Machine-learning estimates for materials that may not exist (not calculations):

According to ML-DFT-r2SCAN, a neutral Si vacancy defect (VSi) in ScRhIrSi2 in I-4m2, no. 119 (Si-rich conditions) has a ΔE_f of 3.0 eV.
At the ML-r2SCAN+rVV10 level, MgHg2As2 in P42/nmc shows an estimated band gap E_g of 0.0 eV.
According to ML-r2SCAN+rVV10 with HSE06 band edges, P3221 SiO2(10-10) on 4H SiC(10-10), fit 3 has a band offset VBM(SiO2) − VBM(SiC) of -2.9 eV.
According to ML-r2SCAN+rVV10, RbK5Cl6 in C2/m, no. 12 has a hole effective mass of 4 mₑ.